Neural-network predictions for possibly hypothetical materials:

Within ML-HSE06+SOC, the AlSb/Cd$_{0.3125}$Mg$_{0.6875}$S$_{0.3125}$Se$_{0.6875}$ heterojunction on a (001) InP substrate (remark: this method failed a lab check) is found to have a CBM of Cd$_{0.3125}$Mg$_{0.6875}$S$_{0.3125}$Se$_{0.6875}$ relative to AlSb of -0.44 eV.

Within ML-HSE06+SOC, ZnSe/GaAs0.8125P0.1875 on GaAs(001) (remark: this method failed a lab check) is found to have a CBM of GaAs$_{0.8125}$P$_{0.1875}$ relative to ZnSe of -0.01 eV.

Within ML-HSE06+SOC, the In$_{0.5625}$Ga$_{0.4375}$P$_{0.25}$Sb$_{0.75}$/Al$_{0.4375}$In$_{0.5625}$As heterojunction on a (001) GaSb substrate (remark: this method failed a lab check) is found to have a CBM of In$_{0.5625}$Al$_{0.4375}$As relative to In$_{0.5625}$Ga$_{0.4375}$P$_{0.25}$Sb$_{0.75}$ of -0.07 eV.

the Ga$_{0.5625}$In$_{0.4375}$As/ZnTe$_{0.5}$S$_{0.5}$ heterojunction on a (001) GaAs substrate was studied in ML-HSE06+SOC (remark: this method failed a lab check), where its CBM of ZnS$_{0.5}$Te$_{0.5}$ relative to In$_{0.4375}$Ga$_{0.5625}$As equals 0.84 eV.